Machine-learning estimates (not first-principles results)

ML-r2SCAN shifted to the HSE06 gap predicts that SeO$_3$ in No. 193 has a static index of refraction (electronic only) of 2.02.
ML-r2SCAN shifted to the HSE06 gap gives AcAsS in P213 a static index of refraction (electronic only) of 2.94.
ML-r2SCAN shifted to the HSE06 gap predicts that ZnTlKS$_2$ in No. 119 has a static index of refraction (electronic only) of 2.42.
ML-r2SCAN+rVV10 shifted to the HSE06 gap predicts that Cs$_2$TeS$_3$ in No. 14 has a static index of refraction (electronic only) of 2.02.
ML-r2SCAN shifted to the HSE06 gap gives LiPdZrO4 in Imma a static index of refraction (electronic only) of 2.29.
ML-r2SCAN+U shifted to the HSE06 gap gives Mn$_5$O$_9$ in No. 84 a static index of refraction (electronic only) of 2.51.
ML-r2SCAN+U shifted to the HSE06 gap predicts that FeNa$_4$C$_2$O$_7$ in No. 9 has a static index of refraction (electronic only) of 1.598.
ML-r2SCAN+rVV10 shifted to the HSE06 gap gives K$_5$Cs$_7$O$_6$ in No. 38 a static index of refraction (electronic only) of 1.85.
ML-r2SCAN+U shifted to the HSE06 gap predicts that Cu$_5$CaO$_6$ in No. 131 has a static index of refraction (electronic only) of 2.37.
ML-r2SCAN+rVV10 shifted to the HSE06 gap predicts that C$_{13}$H$_{13}$Sc$_3$O$_2$ in No. 4 has a static index of refraction (electronic only) of 1.92.
ML-r2SCAN+rVV10 shifted to the HSE06 gap predicts that Na$_{10}$Cs$_3$Fr$_2$H$_{15}$ in No. 143 has a static index of refraction (electronic only) of 1.71.
ML-r2SCAN+rVV10 shifted to the HSE06 gap predicts that Fr9Mg3Tl3ZnCl26 in C2/m has a static index of refraction (electronic only) of 1.83.
ML-r2SCAN shifted to the HSE06 gap + spin-orbit coupling predicts that SrI$_2$ in No. 164 has a static index of refraction (electronic only) of 1.89.
ML-r2SCAN+rVV10 shifted to the HSE06 gap predicts that VK$_2$RbS$_4$ in No. 152 has a static index of refraction (electronic only) of 2.10.
ML-r2SCAN+U shifted to the HSE06 gap gives MgFeSi4O10 in P4/ncc, #130 a static index of refraction (electronic only) of 1.60.
ML-r2SCAN+rVV10 shifted to the HSE06 gap predicts that ScK$_2$RbSe$_3$ in No. 198 has a static index of refraction (electronic only) of 1.95.
ML-r2SCAN+rVV10 shifted to the HSE06 gap gives Au$_6$RbTl$_3$S$_5$ in No. 157 a static index of refraction (electronic only) of 2.72.
ML-r2SCAN shifted to the HSE06 gap gives Cs$_3$HTe$_2$ in No. 14 a static index of refraction (electronic only) of 1.99.
ML-r2SCAN+rVV10 shifted to the HSE06 gap gives LiMgCl3 in Cmc21 a static index of refraction (electronic only) of 1.70.
ML-r2SCAN+U shifted to the HSE06 gap predicts that MnCaF$_4$ in No. 140 has a static index of refraction (electronic only) of 1.498.
ML-r2SCAN shifted to the HSE06 gap gives Rb3LuF6 in C2/m a static index of refraction (electronic only) of 1.400.
ML-r2SCAN shifted to the HSE06 gap predicts that LaBa$_3$B$_9$O$_{18}$ in No. 176 has a static index of refraction (electronic only) of 1.65.
ML-r2SCAN+rVV10 shifted to the HSE06 gap gives KTlPbF4 in P63 a static index of refraction (electronic only) of 1.74.
ML-r2SCAN+rVV10 shifted to the HSE06 gap gives C$_6$H$_5$NS$_4$ in No. 14 a static index of refraction (electronic only) of 2.05.
ML-r2SCAN+rVV10 shifted to the HSE06 gap gives Zn$_6$H$_{14}$ClNO$_6$ in No. 4 a static index of refraction (electronic only) of 1.64.
ML-r2SCAN shifted to the HSE06 gap gives CaLiNaI$_4$ in No. 10 a static index of refraction (electronic only) of 1.90.
ML-r2SCAN+rVV10 shifted to the HSE06 gap predicts that PbSc2Te4 in Pnma has a static index of refraction (electronic only) of 3.52.
ML-r2SCAN+rVV10 shifted to the HSE06 gap predicts that SnNa$_2$Br$_6$ in No. 146 has a static index of refraction (electronic only) of 1.88.
ML-r2SCAN shifted to the HSE06 gap + spin-orbit coupling gives SnYLi$_2$PoBr$_7$ in No. 2 a static index of refraction (electronic only) of 2.16.
ML-r2SCAN+U shifted to the HSE06 gap predicts that ZrMnS$_2$O$_8$ in No. 96 has a static index of refraction (electronic only) of 1.76.
ML-r2SCAN shifted to the HSE06 gap predicts that EuHF$_2$ in No. 166 has a static index of refraction (electronic only) of 1.66.
ML-r2SCAN shifted to the HSE06 gap predicts that SrBe$_2$P$_2$O$_8$ in No. 5 has a static index of refraction (electronic only) of 1.60.